Al2TiO5 (Cmcm), (001) surface, from the bulk band edges by ML-r2SCAN+U => ionization potential 6.77 eV
YZrCoNiSb2 (R3m) by ML-r2SCAN => mean electron mass 1.61 electron masses
CsLiZnO2 (C2/c) by ML-r2SCAN => energy of formation -1.64 eV per atom
In0.375Ga0.625As0.4375P0.5625/AlAsP (P content 18.75%) heterostructure, coherently strained to (001)-oriented GaAs by ML-HSE06+SOC (remark: this method failed a lab check) => electron barrier from the first layer into the second 0.04 eV